Predictions of a model fitted to DFT for real and hypothetical materials.

Calculations on ZnAsS3 (space group No. 12) (at a temperature of 300 K) with ML-r2SCAN+rVV10 yield a lattice thermal conductivity at a grain size of 100 nm of 1.21 W/mK.